Surrogate-model predictions

In migration by the vacancy mechanism in Ag (Fm-3m) (fcc, on Ag's site, paired with a vacancy of Ag) was studied in surrogate r2SCAN, where its migration barrier equals 0.67 eV. A complex of substitutional Li on the Hf site and a vacancy on the O sublattice in hafnium oxide (Pca21) was studied in ML-HSE06 (remark: shallow levels aren't counted), where its (+2/+1) CTL below the CBM equals 5.28 eV. Within surrogate HSE06, W on Sc's site next to interstitial F in cubic Sc2O3 (Ia-3) (remark: shallow levels aren't counted) is found to have a (-2/-3) CTL above the VBM of 5.67 eV. Within ML-estimated HSE06, Ag on Ga's site next to Hf on Ga's site in wurtzite GaN (P63mc) (remark: shallow levels aren't counted) is found to have a (+1/0) CTL above the VBM of 0.46 eV. A complex of substitutional C on the O site and substitutional Ge on the Ga site in beta-gallium oxide was studied in ML-HSE06, where its binding energy ((C_O-Ge_Ga)^0 from C_O^-1 + Ge_Ga^+1, positive if bound) equals 0.9 eV. A complex of substitutional Ge on the La site and substitutional Mg on the La site in hexagonal lanthanum oxide was studied in ML-estimated HSE06, where its binding energy ((Ge_La-Mg_La)^0 from Ge_La^+1 + Mg_La^-1, positive if bound) equals 0.4 eV. Within ML-predicted HSE06, a complex of substitutional Si on the Zn site and interstitial Cl in sphalerite (zinc sulfide) is found to have a binding energy ((Si_Zn-Cl_i)^+2 from Si_Zn^+2 + Cl_i^0, positive if bound) of 0.3 eV. A complex of substitutional Cu on the Zr site and substitutional Sr on the Hf site in HZO (Pc) (long-range-ordered alloy) was studied in ML-predicted HSE06, where its binding energy ((Cu_Zr-Sr_Hf)^-3 from Cu_Zr^-1 + Sr_Hf^-2, positive if bound) equals 0.46 eV. Within ML-predicted HSE06, a complex of substitutional Cd on the Ga site and substitutional Zn on the Ga site in gallium arsenide (remark: shallow levels aren't counted) is found to have a (-1/-2) CTL above the VBM of 0.27 eV. Within ML-estimated HSE06, a complex of an Ag substitutional and a S substitutional in silicon (remark: shallow levels aren't counted) is found to have a (0/-1) CTL above the VBM of 0.94 eV. A complex of substitutional Al on the Cu site and substitutional Ni on the Cu site in cuprite cuprous oxide was studied in ML-predicted HSE06, where its binding energy (n-type limit, E_F = E_c, positive if bound) equals 0.01 eV. Within surrogate HSE06, a complex of interstitial C and interstitial Li in quartz (silica) (P3221) is found to have a binding energy ((C_i-Li_i)^+2 from C_i^+1 + Li_i^+1, positive if bound) of -0.87 eV.